Approximate values: calculated results with some random noise added.

Entry for diffusion of Nb-site Al via Nb vacancies in bcc niobium metal: approximate r2SCAN Q (diffusion) = 3.5 eV.
Within approximate r2SCAN, the grain boundary segregation energy for the lowest-energy site for Pt-doped Ru at 900 K comes to -0.32 eV.
Approximate r2SCAN predicts the E_rel (lowest found at r = 4.7 Å, q = +3, zero at the nearest pair) for the vacancy–Sc complex (V_O–Sc_Mg) in rock salt magnesia to be about -0.6 eV.
Question: For migration of the Hf interstitial in ordered zinc blende InGaAs2 (+2 charge state), what is the migration energy barrier E_m parallel to the (0 0 1) plane in approximate r2SCAN? Answer: 1.49 eV.
Approximate r2SCAN | Al- or Ga-site Mg at the AlAs-on-GaAs(001) interface (sheet concentration of 0.78×10¹⁴ atoms/cm²) | ΔE_seg (AlAs bulk → interface) | about -0.11 eV
Property: highest solute-jump saddle-point energy E_sp; system: diffusion of Sc-site Fe via Sc vacancies in bixbyite scandia (-3 charge state, unpaired electrons: 5); approximate r2SCAN value: about 1.60 eV.
The approximate HSE06 value of the binding energy of the complex (energy cost of separating the pair) for neutral pair from neutral constituents for the La–C complex (La_Al–C_Al) in alpha-aluminum oxide is 0.56 eV.
Approximate r2SCAN | Si0.75Ge0.25 on (110) Si with As substitution for either Ge or Si at the interface (sheet concentration of 1.19×10¹⁴ atoms/cm²) (remark: the alloy is an ordered stand-in) | energy change on moving the impurity from the main interface site to a substitutional site in the first silicon atomic layer | 0.06 eV
The approximate r2SCAN result for the highest solute-jump saddle-point energy E_sp of Ag migration by the vacancy mechanism in Ru (P63/mmc, hcp, on Ru's site, paired with a vacancy of Ru) is about 1.2 eV.
Approximate HSE06 puts the binding energy of the complex (energy cost of separating the pair) for neutral pair from neutral constituents for the H–Si complex (H_i–Si_Ge) in alpha-quartz germania at about 0.0 eV.
The approximate HSE06 prediction for the binding energy of the complex (energy cost of separating the pair) for Fermi energy at the conduction band edge of the Zr–Ta complex (Zr_Hf–Ta_Hf) in ferroelectric orthorhombic hafnia (remark: some electrons of Ta_Hf–Zr_Hf(-5) may be the host's own; Ta_Hf–Zr_Hf(-5) may not be converged; some electrons of Ta_Hf(-5) may be the host's own; Ta_Hf(-5) may not be converged) is about -0.09 eV.
Here the (6+/4+) level relative to the valence band maximum for the N–Al complex (N_O–Al_Zr) in monoclinic zirconium dioxide (remark: Al_Zr–N_O(+6) has rearranged away from the named sites; Al_Zr–N_O(+6) may not be converged; Al_Zr–N_O(+4) has rearranged away from the named sites) is given by approximate HSE06 as about 0.8 eV.
Q: What is the approximate HSE06 binding energy of the complex (energy cost of separating the pair) for neutral pair from neutral constituents for the Be–Be complex (Be_B–Be_B) in c-boron nitride (remark: a level of Be_B–Be_B(0) may be missing)? A: 0.84 eV.
System: P_Si at the a-Ti0.50Si0.50/Si interface (wide sample 4, layer 1, site 6, nearest neighbors: 4 Ti, 3 Si); functional: approximate HSE06 (VASP, unrelaxed); E_seg relative to the bulk: about -0.7 eV.
The short answer is that the approximate HSE06 (8+/6+) level relative to the valence band maximum for the C–C complex (C_O–C_O) in alpha-aluminum oxide (remark: C_O–C_O(+8) may not be converged; C_O–C_O(+6) may not be converged; the host may rearrange around C_O–C_O(+8); a level of C_O–C_O may be missing) is about 0.57 eV.
In approximate r²SCAN (VASP, relaxed, force limit: 0.01), the change in n-type Schottky barrier height associated with a substitutional gallium impurity at the a-Ti0.50(Si,Ge)0.50-on-Si0.5Ge0.5 contact (sample 14, atomic plane 4, Si site 1, first shell of 2 Ge and 2 Si) is about 0.6 eV.
The binding energy of the complex (energy cost of separating the pair) for (V_In-V_O)^3+ from V_In^+ + V_O^2+ obtained with approximate PBE0 for the vacancy–vacancy complex (V_O–V_In) in bixbyite indium(III) oxide (remark: the host may rearrange around v_In–v_O(+3); the host may rearrange around v_In(+1)) is about 0.53 eV.
With approximate HSE06, the binding energy of the complex (energy cost of separating the pair) for Fermi energy at mid-gap for the F–C complex (F_N–C_Ga) in wurtzite gallium(III) nitride (P63mc) is about 1.13 eV.
